# Values estimated by a neural network for materials that may not exist (not first-principles results)

Task: estimate the ML-r²SCAN+rVV10 result for MgB2O4 (R-3c) (remark: without LO-TO splitting).
Answer: maximum zone-center phonon frequency (no LO-TO splitting) 1465 cm-1

Task: estimate the ML-HSEsol result for Ti₂P₃O₁₀ (P1) (remark: without LO-TO splitting).
Answer: maximum zone-center phonon frequency (no LO-TO splitting) 1260 cm-1

Task: estimate the ML-r2SCAN result for WY₆O₁₂ (R3̄) (remark: without LO-TO splitting).
Answer: maximum zone-center phonon frequency (no LO-TO splitting) 799 cm-1

Q: What does ML-r²SCAN+U give for BAl₂PO₆ (R3) (remark: without LO-TO splitting)?
A: The maximum zone-center phonon frequency (no LO-TO splitting) is 1221 cm-1.

Task: estimate the ML-r²SCAN+U result for V₄MgNiO₁₂ (P1) (remark: without LO-TO splitting).
Answer: maximum zone-center phonon frequency (no LO-TO splitting) 1008 cm-1

Task: estimate the ML-r2SCAN result for MgSnAsP (I4mm) (remark: without LO-TO splitting).
Answer: maximum zone-center phonon frequency (no LO-TO splitting) 349 cm-1

Q: What does ML-r²SCANh give for BaMnTaN3 (P21/c) (remark: without LO-TO splitting)?
A: The maximum zone-center phonon frequency (no LO-TO splitting) is 872 cm-1.

Q: What does ML-r2SCAN give for RaMg2Si2O7 (C2/c) (remark: without LO-TO splitting)?
A: The maximum zone-center phonon frequency (no LO-TO splitting) is 1041 cm-1.

Q: What does ML-r2SCAN give for Ti₇ScSiC₃ (Pbcn) (remark: without LO-TO splitting)?
A: The maximum zone-center phonon frequency (no LO-TO splitting) is 672 cm-1.

Q: What does ML-r2SCAN give for Nb2Mo4Se17 (P-1) (remark: without LO-TO splitting)?
A: The maximum zone-center phonon frequency (no LO-TO splitting) is 349 cm-1.

Q: What does ML-r²SCAN+rVV10 give for Ca₄SbNTe (P312) (remark: without LO-TO splitting)?
A: The maximum zone-center phonon frequency (no LO-TO splitting) is 429 cm-1.

Task: estimate the ML-r2SCAN result for BeCdS₂ (Pna2₁) (remark: without LO-TO splitting).
Answer: maximum zone-center phonon frequency (no LO-TO splitting) 556 cm-1

Task: estimate the ML-r2SCAN result for B₄MoSO₁₂ (P1̄) (remark: without LO-TO splitting).
Answer: maximum zone-center phonon frequency (no LO-TO splitting) 1535 cm-1

Q: What does ML-r2SCAN give for SnCrSbO₆ (P1̄) (remark: without LO-TO splitting)?
A: The maximum zone-center phonon frequency (no LO-TO splitting) is 767 cm-1.

Task: estimate the ML-r²SCANh result for Na₂HPO₃ (P2₁/c) (remark: without LO-TO splitting).
Answer: maximum zone-center phonon frequency (no LO-TO splitting) 2432 cm-1

Task: estimate the ML-r²SCAN+rVV10 result for SnBa₂KCs₃As₄ (I4̄) (remark: without LO-TO splitting).
Answer: maximum zone-center phonon frequency (no LO-TO splitting) 190 cm-1